formula	symmetry	case	theory	frequency below which heat is carried (50%) [cm-1]
Al₄GeNiO₉	Cc	300 K	ML-r2SCAN+U	92